Estimates, from a fitted model

ML-estimated θ_D [K]:
Ca0.4Ba0.6 = 135
YbPt2O4 = 302
HfRh2In = 304
LuPd4S = 247
B2RuO = 594
Sr0.985Eu0.0014Ba0.0056VO2.91 = 584
Ti5GeSb3 = 354
As1.95P0.05S3 = 199
Ni4Sb7.53Sn4.47 = 247
TmSiPt2 [Fm-3m] = 276
SrNiO = 319
LuNiCu4 = 308
Fe3B8W7 = 564
Ca8Mn2GaN8 = 452
Cu3BiSe4 = 198
Nb3Pd [Pm-3n] = 319